Output of a DFT surrogate

Ba₂CaW₃O₁₂ (I4₁/a)
functional: ML-r²SCANh
electronic permittivity: 3.18

Ca₂CdMoO₆ (Fm3̄m)
functional: ML-HSE06
electronic permittivity: 4.48

AlPSe₂S₂ (I4̄)
functional: ML-r2SCAN
electronic permittivity by r2SCAN: 5.18

NaAl7O2N6 (P2/m)
functional: ML-HSE06
electronic permittivity: 3.62

AgMoO₃F (P2₁/m)
functional: ML-HSE06
electronic permittivity: 4.24

Ag2AuSc2GaO6 (P-3m1)
functional: ML-HSE06
electronic permittivity: 5.20

Li₂CdSnSe₄ (C2/c)
functional: ML-HSE06, on the structure from r²SCAN
electronic permittivity: 5.35

SrBaSi (Pnma)
functional: ML-r2SCAN
electronic permittivity: 14.9